## IrV$_{11}$(011) (Immm)
ML-r2SCAN results
work function: 3.90 eV

## Al$_{2}$AuPd$_{2}$ (P4/mbm)
ML-r2SCAN results
shear modulus: 51 GPa

## Nb$_{2}$O$_{5}$ (P4/nmm)
ML-r2SCAN+U+rVV10 results
formation energy: -2.82 eV per atom

## Ta$_{3}$Sn contact on ZnSe(001)
ML-r2SCAN with HSE06 band edges results
remark: this method failed a lab check
electron barrier: 1.22 eV

## C5H5CuN3O5 (Pnma), (211) surface, from the bulk band edges
ML-HSE06 results
ionization energy: 7.49 eV

## WTaK$_{2}$O$_{6}$ (P6/mmm), neutral tungsten vacancy, W-rich limit
ML-r2SCAN results
formation energy: 2.68 eV

## AlClF4 (P21/c), (101) surface
ML-r2SCAN results
ionization energy: 8.88 eV

## Sn$_{6}$Li$_{2}$Na$_{4}$Ge$_{15}$O$_{39}$ (P$\bar{1}$)
ML-r2SCAN results
bulk modulus: 47.6 GPa

## Cu$_{4}$Y$_{3}$As$_{4}$O$_{2}$ (I4/mmm)
ML-r2SCAN results
formation energy: -1.44 eV per atom

## junction between In$_{0.0625}$Al$_{0.9375}$Sb and AlSb, strained to In$_{0.375}$Ga$_{0.625}$Sb (001)
ML-HSE06 + spin-orbit coupling results
remark: this method failed a lab check
hole barrier from the first layer into the second: 0.01 eV

## junction between Hg$_{0.5}$Zn$_{0.5}$S and Al$_{0.875}$Ga$_{0.125}$As, strained to InP (001)
ML-HSE06 + spin-orbit coupling results
remark: this method failed a lab check
hole barrier from the first layer into the second: -0.56 eV

## Al0.5625Ga0.4375N/In0.1875Al0.1875Ga0.625N on GaN(0001)
ML-HSE06 + spin-orbit coupling results
remark: this method failed a lab check
electron barrier from the first layer into the second: -0.97 eV

## HfNiO$_{3}$ (R$\bar{3}$)
ML-r2SCAN+U results
bulk modulus: 184 GPa

## junction between KTa$_{0.25}$Sb$_{0.75}$O$_{3}$ and NaTaO$_{3}$, strained to SrTiO$_{3}$ (001)
an ML model of a dielectric-dependent hybrid + spin-orbit coupling results
remark: this method failed a lab check
hole barrier from the first layer into the second: -0.28 eV

## Ru$_{5}$Mg$_{3}$SN$_{7}$ (P3)
ML-r2SCAN results
estimated band gap: 0.00 eV

## ErH2/GaN (10-10)
ML-r2SCAN results
interface energy: 0.52 J/m²

## Cmcm YGe(010) on I41/amd LuPO4(100)
ML-r2SCAN+rVV10 with HSE06 band edges results
remark: this method failed a lab check
electron barrier: 2.39 eV

## cubic ThN(100) grown on rhombohedral BaTiO$_{3}$(11$\bar{2}$0), lattice match 2
ML-r2SCAN+rVV10 results
remark: this method failed a lab check
work of separation: 1.83 J/m²

## Zn$_{2}$CuRh (I4/mmm)
ML-r2SCAN results
phonon-limited resistivity at 300 K: 5.4 μΩ cm

## Al$_{9}$Pt$_{4}$Y$_{11}$(010) (Cmmm)
ML-r2SCAN results
surface energy: 1.33 J/m²

## ordered Mg$_{0.25}$Cd$_{0.75}$O (P$\bar{4}$3m), nickel substitutional on magnesium
ML-r2SCAN with HSE06 band edges results
remark: further charges may be stable
transition level above valence band (+1/0): 1.57 eV

## WCrBiCaO$_{6}$(11$\bar{3}$) (Pc)
ML-r2SCAN results
surface energy: 1.01 J/m²

## P42/mnm GeO2(110) on P-3m1 BaMg2Bi2(10-11)
ML-r2SCAN+rVV10 with HSE06 band edges results
valence offset (film less substrate): -3.98 eV

## amorphous silicon aluminum yttrium oxide (Al/(Si+Al+Y) = 0.18, Y/(Si+Al+Y) = 0.05)
an ML model of a learned potential results
density: 2.38 g/cm³